Estimates from a network trained on simulations for real and hypothetical materials

We ran ML-DFT-r2SCAN on MgCo4CuB4Pt [C2/m] and found that its lowest free-carrier plasma energy is 1.8 eV.
When TiMgRh5Y2 [P4/mmm] is calculated with ML-DFT-r2SCAN, the lowest free-carrier plasma energy is 4.2 eV.
We ran ML-DFT-r2SCAN on Mg16Mn3Cu6Ge8 (magnesium manganese copper germanide) [P-1] and found that its lowest free-carrier plasma energy is 1.6 eV.
When intermetallic Ti4VAg5 [P4/mmm] is calculated with ML-DFT-r2SCAN, the lowest free-carrier plasma energy is 2.9 eV.
We ran ML-r2SCAN+rVV10 on Ru2IrTe6 [P-31m] and found that its lowest free-carrier plasma energy is 2.2 eV.
When Sc4SiAg3Ir2 [P321] is calculated with ML-DFT-r2SCAN, the lowest free-carrier plasma energy is 2.4 eV.
We ran ML-DFT-r2SCAN on Zr4Ge3Si [Pmm2] and found that its lowest free-carrier plasma energy is 2.5 eV.
When ZrTaP [P4/nmm] is calculated with ML-DFT-r2SCAN, the lowest free-carrier plasma energy is 3.7 eV.
When intermetallic Y3Zr4 [I4/mmm] is calculated with ML-DFT-r2SCAN, the lowest free-carrier plasma energy is 2.2 eV.
When Ca2Rh4SiP3 [P-4m2] is calculated with ML-DFT-r2SCAN, the lowest free-carrier plasma energy is 2.3 eV.
When Ta2Nb4Si3C3 [C2/c] is calculated with ML-DFT-r2SCAN, the lowest free-carrier plasma energy is 3.6 eV.
When Zr2Ti2In2BiSb [P-3m1] is calculated with ML-DFT-r2SCAN, the lowest free-carrier plasma energy is 2.0 eV.
We ran ML-DFT-r2SCAN on ordered CoSb0.5P0.5 [Pmn21] and found that its lowest free-carrier plasma energy is 2.6 eV.
When HfSiAs [I4/mmm] is calculated with ML-DFT-r2SCAN, the lowest free-carrier plasma energy is 2.9 eV.
We ran ML-DFT-r2SCAN on Ca3Cu2Zn [P4/mmm] and found that its lowest free-carrier plasma energy is 5.6 eV.
We ran ML-DFT-r2SCAN on NaGe2As2 [P4mm] and found that its lowest free-carrier plasma energy is 1.1 eV.
When TiInB (titanium indium boride) [P4/mnc] is calculated with ML-DFT-r2SCAN, the lowest free-carrier plasma energy is 2.6 eV.
We ran ML-DFT-r2SCAN on BaIr2GaB [I4mm] and found that its lowest free-carrier plasma energy is 1.4 eV.
We ran ML-DFT-r2SCAN on intermetallic ScHfMo [I4mm] and found that its lowest free-carrier plasma energy is 3.1 eV.
We ran ML-DFT-r2SCAN on intermetallic RhIr4Al5 [P4/mmm] and found that its lowest free-carrier plasma energy is 3.9 eV.
When Ba3Ca6V8Mo2Rh16 [Cm] is calculated with ML-DFT-r2SCAN, the lowest free-carrier plasma energy is 1.2 eV.
We ran ML-DFT-r2SCAN on La2C2N [C2/m] and found that its lowest free-carrier plasma energy is 2.4 eV.
We ran ML-DFT-r2SCAN on Ca3Ni4Te10Pd40 [P4/mmm] and found that its lowest free-carrier plasma energy is 1.6 eV.
When intermetallic Ba6AgCu5 [Cmmm] is calculated with ML-DFT-r2SCAN, the lowest free-carrier plasma energy is 4.1 eV.
When intermetallic La4Co2Rh [I-42d] is calculated with ML-DFT-r2SCAN, the lowest free-carrier plasma energy is 1.6 eV.
When intermetallic BaCu2In10 [Fmmm] is calculated with ML-DFT-r2SCAN, the lowest free-carrier plasma energy is 4.6 eV.
When Hf2Al3Si5Mo11As3 [Pmmm] is calculated with ML-DFT-r2SCAN, the lowest free-carrier plasma energy is 2.1 eV.
We ran ML-DFT-r2SCAN on Zr4Sc8Ti6In3Sn6 [C2/m] and found that its lowest free-carrier plasma energy is 1.1 eV.
When YWGe3 (yttrium tungsten germanide) [P63/mmc] is calculated with ML-DFT-r2SCAN, the lowest free-carrier plasma energy is 2.7 eV.
We ran ML-DFT-r2SCAN on intermetallic Y3Mg3RhPd2 [P-62m] and found that its lowest free-carrier plasma energy is 2.8 eV.
When LaPdAg2In4 [R-3m] is calculated with ML-DFT-r2SCAN, the lowest free-carrier plasma energy is 3.3 eV.
We ran ML-DFT-r2SCAN on Ni8As2P [Immm] and found that its lowest free-carrier plasma energy is 2.7 eV.